# Learned estimates of DFT results for materials that may not exist (not simulated directly)

Q: What does ML-HSE06+SOC give for the junction between Si1−xGex (x = 0.1875) and Si1−xGex (x = 0.4375), strained to Si0.53125Ge0.46875 (110) (remark: this method failed a lab check)?
A: The electron barrier from the first layer into the second is 0.15 eV.

Task: estimate the ML-HSE06+SOC result for the junction between InxGa1−xAs (x = 0.875) and Al0.625Ga0.375As0.1875P0.8125, strained to GaAs (001) (remark: this method failed a lab check).
Answer: electron barrier from the first layer into the second 0.55 eV

Task: estimate the ML-HSE06+SOC result for the junction between indium arsenide and In0.4375Al0.5625As0.5Sb0.5, strained to GaSb (001) (remark: this method failed a lab check).
Answer: electron barrier from the first layer into the second 0.96 eV

Q: What does ML-HSE06+SOC give for the junction between GaP1−xSbx (x = 0.125) and InxGa1−xP (x = 0.4375), strained to GaAs (001) (remark: this method failed a lab check)?
A: The electron barrier from the first layer into the second is 0.08 eV.

Q: What does ML-HSE06+SOC give for the junction between Si1−xGex (x = 0.78125) and GaAs1−xPx (x = 0.0625), strained to AlAs0.5625P0.4375 (110) (remark: this method failed a lab check)?
A: The electron barrier from the first layer into the second is 0.14 eV.

Task: estimate the ML-HSE06+SOC result for the junction between GaAs1−xSbx (x = 0.125) and AlAs1−xSbx (x = 0.5), strained to InP (001) (remark: this method failed a lab check).
Answer: electron barrier from the first layer into the second 0.66 eV

Q: What does ML-HSE06+SOC give for In0.5Al0.5As0.3125P0.6875/Al0.9375Ga0.0625As0.625P0.375 on Ge(110) (remark: this method failed a lab check)?
A: The electron barrier from the first layer into the second is -0.06 eV.

Q: What does ML-HSE06+SOC give for the junction between Al0.1875Ga0.8125As0.25P0.75 and aluminum phosphide, strained to GaAs (001) (remark: this method failed a lab check)?
A: The electron barrier from the first layer into the second is -0.43 eV.

Q: What does ML-HSE06+SOC give for the junction between AlxGa1−xAs (x = 0.125) and In0.1875Al0.8125As0.6875Sb0.3125, strained to InP (001) (remark: this method failed a lab check)?
A: The electron barrier from the first layer into the second is 0.62 eV.

Q: What does ML-HSE06+SOC give for the junction between In0.1875Al0.6875Ga0.125N and InxAl1−xN (x = 0.1875), strained to GaN (10−10) (remark: this method failed a lab check)?
A: The electron barrier from the first layer into the second is 0.07 eV.

Task: estimate the ML-HSE06+SOC result for the junction between Si1−xGex (x = 0.1875) and In0.3125Ga0.6875As0.9375P0.0625, strained to InP (001) (remark: this method failed a lab check).
Answer: electron barrier from the first layer into the second 0.18 eV

Task: estimate the ML-HSE06+SOC result for Ge0.875Sn0.125/In0.0625Ga0.9375P0.6875Sb0.3125 on Si0.5Ge0.5(001) (remark: this method failed a lab check).
Answer: electron barrier from the first layer into the second 0.31 eV

Task: estimate the ML-HSE06+SOC result for GaAs0.8125P0.1875/Al0.9375Ga0.0625As0.5625P0.4375 on GaAs(110) (remark: this method failed a lab check).
Answer: electron barrier from the first layer into the second -0.06 eV

Task: estimate the ML-HSE06+SOC result for the junction between Zn0.875Mg0.125S0.4375Se0.5625 and InxGa1−xP (x = 0.3125), strained to GaAs (001) (remark: this method failed a lab check).
Answer: electron barrier from the first layer into the second 0.06 eV

Q: What does ML-HSE06+SOC give for the junction between GaAs1−xPx (x = 0.875) and InxGa1−xP (x = 0.375), strained to Hg0.1875Zn0.8125S (110) (remark: this method failed a lab check)?
A: The electron barrier from the first layer into the second is -0.17 eV.

Task: estimate the ML-HSE06+SOC result for the junction between AlxGa1−xAs (x = 0.5) and InxGa1−xP (x = 0.6875), strained to GaAs (001) (remark: this method failed a lab check).
Answer: electron barrier from the first layer into the second -0.42 eV

Q: What does ML-HSE06+SOC give for the junction between AlxGa1−xN (x = 0.4375) and MgxZn1−xO (x = 0.1875), strained to Al0.1875Ga0.8125N (0001) (remark: this method failed a lab check)?
A: The electron barrier from the first layer into the second is -0.66 eV.

Task: estimate the ML-HSE06+SOC result for the junction between GaAs1−xSbx (x = 0.125) and Al0.875Ga0.125As0.1875P0.8125, strained to InP (110) (remark: this method failed a lab check).
Answer: electron barrier from the first layer into the second 0.30 eV

Q: What does ML-HSE06+SOC give for the junction between gallium antimonide and MgSe1−xTex (x = 0.5), strained to InP (001) (remark: this method failed a lab check)?
A: The electron barrier from the first layer into the second is 0.24 eV.

Q: What does ML-HSE06+SOC give for Hg0.1875Cd0.8125S/Al0.125Ga0.875As0.5625Sb0.4375 on InP(001) (remark: this method failed a lab check)?
A: The electron barrier from the first layer into the second is 0.67 eV.

Task: estimate the ML-HSE06+SOC result for the junction between Al0.75Ga0.25As0.375P0.625 and AlxGa1−xAs (x = 0.0625), strained to GaAs (110) (remark: this method failed a lab check).
Answer: electron barrier from the first layer into the second -0.01 eV

Task: estimate the ML-HSE06+SOC result for GaAs0.5625Sb0.4375/GaAs on InAs(001) (remark: this method failed a lab check).
Answer: electron barrier from the first layer into the second -0.18 eV

Task: estimate the ML-HSE06+SOC result for the junction between In0.0625Al0.5Ga0.4375Sb and In0.0625Ga0.9375P0.0625Sb0.9375, strained to GaSb (001) (remark: this method failed a lab check).
Answer: electron barrier from the first layer into the second -0.50 eV

Task: estimate the ML-HSE06+SOC result for the junction between InxGa1−xAs (x = 0.5) and In0.5625Al0.4375As0.5P0.5, strained to InP (001) (remark: this method failed a lab check).
Answer: electron barrier from the first layer into the second 0.64 eV

Task: estimate the ML-HSE06+SOC result for In0.875Ga0.125As/InAs0.25P0.75 on Hg0.5625Zn0.4375Se(001) (remark: this method failed a lab check).
Answer: electron barrier from the first layer into the second 0.34 eV

Task: estimate the ML-HSE06+SOC result for the junction between InxGa1−xSb (x = 0.125) and In0.6875Al0.3125As0.125P0.875, strained to InP (001) (remark: this method failed a lab check).
Answer: electron barrier from the first layer into the second -0.10 eV

Task: estimate the ML-HSE06+SOC result for the junction between germanium and InxGa1−xAs (x = 0.875), strained to InAs (001) (remark: this method failed a lab check).
Answer: electron barrier from the first layer into the second -0.08 eV

Q: What does ML-HSE06+SOC give for the junction between InxGa1−xAs (x = 0.375) and Hg0.625Cd0.3125Mg0.0625S, strained to Ge (110) (remark: this method failed a lab check)?
A: The electron barrier from the first layer into the second is -0.72 eV.

Task: estimate the ML-HSE06+SOC result for GaP0.3125Sb0.6875/In0.1875Al0.8125P on Ge0.9Sn0.1(001) (remark: this method failed a lab check).
Answer: electron barrier from the first layer into the second -0.48 eV

Q: What does ML-HSE06+SOC give for the junction between InxGa1−xP (x = 0.5) and In0.0625Ga0.9375As0.8125P0.1875, strained to GaSb (001) (remark: this method failed a lab check)?
A: The electron barrier from the first layer into the second is -0.25 eV.

Q: What does ML-HSE06+SOC give for the junction between HgxZn1−xS (x = 0.5) and aluminum arsenide, strained to InAs0.4375P0.5625 (110) (remark: this method failed a lab check)?
A: The electron barrier from the first layer into the second is 1.16 eV.

Q: What does ML-HSE06+SOC give for the junction between CdS1−xTex (x = 0.4375) and InxAl1−xAs (x = 0.3125), strained to GaSb (001) (remark: this method failed a lab check)?
A: The electron barrier from the first layer into the second is 0.43 eV.